Estimates for ideal, clean interfaces

P21/m Ir4Si5(001) on a P-3m1 Ge2As2Te5(0001) substrate; ML-predicted r2SCAN+rVV10 (remark: this method failed a lab check: work of separation); work of separation 1.01 J/m²
I41/a BaWO4(001) on P4mm BaTiO3(100); ML-predicted r2SCAN+rVV10; work of separation 1.18 J/m²
P63/mmc AuSn(10-10) on P6/mmm ZrB2(10-11); ML-predicted r2SCAN+rVV10; work of separation 1.91 J/m²
Cmcm CaAg(111) on a Fddd TiSi2(111) substrate; ML-predicted r2SCAN+rVV10; work of separation 1.84 J/m²
P63mc BeO(11-20) on an I4/mmm Ca4P2O(001) substrate; ML-predicted r2SCAN+rVV10; work of separation 0.69 J/m²
Pnma Sr2Si(100) on C2/c CaAl4O7(100); ML-predicted r2SCAN+rVV10; work of separation 1.02 J/m²
interface between Ca(111) and NiSi2(110) (fluorite type); ML-predicted r2SCAN+rVV10 (remark: this method has passed no lab check, and failed one on pairs that react); work of separation 2.28 J/m²
R-3c Al2O3(01-12) on a P213 RuSi(110) substrate; ML-predicted r2SCAN+rVV10; work of separation 1.15 J/m²
Fm-3m ZrB12(110) on P-31m Ta2N(10-10); ML-predicted r2SCAN+rVV10; work of separation 4.42 J/m²
P-3m1 CaI2(0001) on a R-3m GaGeTe(0001) substrate; ML-predicted r2SCAN+rVV10; work of separation 0.15 J/m²
P63/mmc GaSe(0001) on a P3121 AlAsO4(0001) substrate; ML-predicted r2SCAN+rVV10; work of separation 0.33 J/m²
Fm-3m Al(111) on an Im-3m W(100) substrate; ML-predicted r2SCAN+rVV10; work of separation 4.8 J/m²
Fm-3m Cu(111) on a P4/mmm TiAl(001) substrate; ML-predicted r2SCAN+rVV10; work of separation 4.06 J/m²
P-62m CaAgAs(10-10) on an I-42d CuBSe2(101) substrate; ML-predicted r2SCAN+rVV10; work of separation 1.26 J/m²
Pm-3m SrTiO3(100) on Pbcn Rh2S3(100); ML-predicted r2SCAN+rVV10; work of separation 0.81 J/m²
Cmcm Hf3AlN(010) on a Fd-3m LaPt2(110) substrate; ML-predicted r2SCAN+rVV10; work of separation 4.17 J/m²